Learned estimates of DFT results for real and hypothetical materials (not calculations):

Ba2ZnO3 [Pnma, no. 62], point defect Y_Zn | ML-DD-RSH-CAM (remark: further charges may be stable) | transition level above valence band (0/-1) 5.21 eV
C22H17P [P21], Au on H's site | ML-r2SCAN with HSE06 band edges (remark: further charges may be stable) | transition level above valence band (0/-1) 2.92 eV
magnesium germanium arsenide [I-42d, no. 122], point defect Li_Mg | ML-HSE06 (remark: further charges may be stable) | transition level above valence band (0/-1) 0.01 eV
silicon [Fd-3m, no. 227], point defect Ga_Si | ML-r2SCAN with HSE06 band edges (remark: further charges may be stable) | transition level above valence band (0/-1) 0.06 eV
Na10CdAg6P16 [Pmm2, no. 25], point defect Ni_Cd | ML-r2SCAN with HSE06 band edges (remark: further charges may be stable) | transition level above valence band (0/-1) 0.76 eV
MgHgSn2As4 [I-4, no. 82], point defect Al_Sn | ML-r2SCAN+rVV10 with HSE06 band edges (remark: further charges may be stable) | transition level above valence band (0/-1) 0.01 eV
zirconium oxysulfide [P2_13, no. 198], point defect Pt_Zr | ML-DD-RSH-CAM (remark: further charges may be stable) | transition level above valence band (0/-1) 1.73 eV
In2Ni3Hg3Ge3N10 [P6_3mc, no. 186], point defect In_Ni | ML-HSE06 (remark: further charges may be stable) | transition level above valence band (0/-1) 1.25 eV
Ca3Al8RhO16 [Cm], Li on Ca's site | ML-r2SCAN with HSE06 band edges (remark: further charges may be stable) | transition level above valence band (0/-1) 1.39 eV
manganese metavanadate [C2/m, no. 12], vanadium interstitial | ML-DD-RSH-CAM (remark: further charges may be stable) | transition level above valence band (0/-1) 2.33 eV
Rb4Th2(P2Se6)3 [P-1, no. 2], point defect F_Se | ML-HSE06 (remark: further charges may be stable) | transition level above valence band (0/-1) 1.18 eV
Nd3SbSe3 [R3c, no. 161], point defect V_Sb | ML-HSE06 (remark: further charges may be stable; 4f levels left out) | transition level above valence band (0/-1) 1.03 eV